Estimates, from a fitted model

# ML-estimated bulk modulus [GPa]; ML-estimated atomic volume [Å³]; ML-estimated hardness [GPa]
Hg3N 42.1, 21.4, 1.05
Ni3Ho4O9 156, 11.58, 8.2
LiLuCr4O8 185, 10.40, 13.3
NdIn5F 58, 23.7, 1.68
IrSi0.3B0.7 293, 11.29, 15.7
Cr(ClO3)3 13.3, 15.84, 1.30
ErNb0.97Ta0.03O4 180, 12.14, 5.5
NaEuFe4As4 56, 17.85, 4.18
EuO6 28.6, 14.48, 2.70
Y4AlC3 (space group P63/mmc) 96, 18.66, 6.3
InO0.05Te0.95 30.4, 30.4, 1.20
Na3LaO3 66, 15.29, 3.05
LaSmO3 136, 15.78, 6.3
Sr2C3 59, 19.22, 3.69
AgYF4 87, 13.87, 2.03
Li1.8Na1.2AlH6 33.3, 9.76, 3.40
Tl7BiTe9S2 24.9, 32.6, 0.60
LuInRh2 (space group Fm-3m) 156, 17.33, 4.43
K3MnH5 17.7, 18.49, 1.39
lithium chlorate (space group P63) 27.0, 12.78, 1.60
Sr2Al2TeSe4 39.5, 28.1, 2.65
BN0.96As0.04 221, 7.94, 36.0
ZnN3 28.5, 14.23, 2.48
LaSr0.88Ga0.12N3 81, 16.52, 5.3